# Values estimated by a neural network for possibly hypothetical materials (not simulated directly)

Mn4In6Ga2Cu2AsPd9 in No. 160 was studied in ML-r²SCAN, where its predicted band gap equals 0.00 eV.

a film of Ni3Sb on c-BN(001) was studied in ML-r²SCAN, where its interfacial energy equals 4.40 J/m2.

Within ML-r2SCAN with HSE06's shift, amorphous Zr73B27 oxynitride with 50% N (remark: a learned potential made the glass; this method failed a lab check) is found to have a predicted Tauc optical gap of 3.19 eV.

Within ML-RPBE, a (010)-oriented intermetallic ThZr2Pd surface in No. 63 is found to have a chlorine adsorption energy calculated with the RPBE functional of -2.52 eV.